Estimated by a model fitted to DFT

Formula & Theory & Remark & Work per unit area to separate the interface into two free surfaces [J m-2] \\
\hline
C2221 Y3TaO7(100) on Fm-3m K2S(110) & ML-predicted r2SCAN+rVV10 & - & 1.12 \\
Ni2In3(01-11) (P-3m1)/Co2FeAl(100) (Fm-3m) junction & ML-predicted r2SCAN+rVV10 & - & 2.84 \\
Mg2NF(001) (I41/amd)/zinc tin phosphide (100) (I-42d) junction & ML-predicted r2SCAN+rVV10 & - & 0.47 \\
magnesium(10-10) (P63/mmc)/tantalum(100) (Im-3m) junction & ML-predicted r2SCAN+rVV10 & - & 2.48 \\
manganese arsenide (10-10) (P63/mmc)/HfMo2(100) (Fd-3m) junction & ML-predicted r2SCAN+rVV10 & - & 3.14 \\
VRh3(110) (Pm-3m)/zirconium diboride (10-11) (P6/mmm) junction & ML-predicted r2SCAN+rVV10 & - & 4.53 \\
LaRu2(111) (Fd-3m)/BeO2H2(101) (P212121) junction & ML-predicted r2SCAN+rVV10 & this method failed a lab check: work of separation & 0.81 \\
Zr2Se(100) (Pnnm)/magnesium boron nitride (10-10) (P63/mmc) junction & ML-predicted r2SCAN+rVV10 & this method failed a lab check: work of separation & 1.85 \\
tantalum ditelluride (20-1) (C2/m)/Zr3O(0001) (R-3c) junction & ML-predicted r2SCAN+rVV10 & - & 1.88 \\
sodium yttrium sulfide (10-14) (R-3m)/bismuth diselenide (100) (C2/m) junction & ML-predicted r2SCAN+rVV10 & - & 0.58 \\
thorium monophosphide (100) (Fm-3m)/YGe(010) (Cmcm) junction & ML-predicted r2SCAN+rVV10 & - & 2.21 \\
titanium cobalt antimonide (110) (F-43m)/potassium hexachloropalladate(IV) (110) (Fm-3m) junction & ML-predicted r2SCAN+rVV10 & - & 1.9 \\
lead tetrafluoride (001) (I4/mmm)/cadmium uranate (010) (Cmmm) junction & ML-predicted r2SCAN+rVV10 & - & 0.47 \\
zirconium(0001) (P63/mmc)/ScPt(111) (Pm-3m) junction & ML-predicted r2SCAN+rVV10 & - & 3.53 \\
P4/mmm CoPt(101) on P63/mmc Tl(10-11) & ML-predicted r2SCAN+rVV10 & - & 2.17 \\
HgIn(10-14) (R-3m)/hafnium oxide (101) (P42/nmc) junction & ML-predicted r2SCAN+rVV10 & this method failed a lab check: work of separation & 0.63 \\